Estimates, from a fitted model

For each compound: ML-estimated average atomic volume [Å³ per atom]; ML-estimated thermal conductivity λ [W/(m K)]; ML-estimated Debye temperature Θ_D [K]
Sr4Zr5Si4O22, 13.3 2.62 504
Ag2GaO8NaV2 (P-3, trigonal), 12.9 1.11 344
Ba3Be2P4H10O20, 10.9 1.45 408
P63mc HoInAg, 23 19.9 237
SrMo2(SbO4)3, 14.6 1.56 307
Rb3PbHF8, 17.8 0.87 185
GdIr3, 17.3 11.5 201
P4/mmm EuAl4Si2Mo, 18.0 10.0 402
Ti2Mn21Rh6, 13.5 10.6 400
Rb2LiMnSi4, 26 1.72 251
K2TiGe3H2S10, 23 0.91 230
La3.8Tl0.2N2Te2O, 24 1.91 218
AlBi2S2BrCl4, 27 0.65 168
CaMg3Zr9N13, 11.8 25.6 657
As3Bi3Nd5Ta9, 22 4.67 216
PrVGe, 21 3.79 279
Ba2LuIr0.9Mo0.1O6, 14.3 2.72 385
BaBiSi2Al2N5O2, 13.8 2.80 445
Mg3AlO4F, 9.8 7.7 777
YPd2Ge2, 18.0 23.7 289
Cd2BaIrO6, 14.1 2.07 309
Lu3Se2NO, 19.4 2.57 259
Sr2GdRuS6, 22 1.09 272
Sr2AlH7, 11.6 3.48 454
CaMo2O5, 12.6 6.6 459
CaLiOF, 11.6 5.9 600
CsGa3Si2O8F2, 13.1 2.98 464
Li2OsW3O12, 11.1 2.74 381
Hg2AlPN4, 12.5 4.58 392
Cs2H12C5Se2I10, 25 0.85 117
SnH6Au2In6N4, 15.8 2.18 207
HfH2CrO6, 11.9 2.92 336